crystal & space group & system & theory & result \\
\hline
AgInSeO & Cc & 300 K & ML-r2SCAN+rVV10 & median speed (heat carriers) 1.38 km/s \\
YNiBi & F$\bar{4}$3m & - & ML-DFT-r2SCAN & gap slope with pressure 2 meV/GPa \\
Fe$_{2}$Co$_{5}$Pd$_{6}$Au$_{8}$ & P31m & - & ML-DFT-r2SCAN & volume 14.9 Å³/atom \\
Sr$_{3}$Ge$_{2}$O$_{7}$ & I4/mmm & - & ML-DFT-r2SCAN & mean phonon frequency 324 cm-1 \\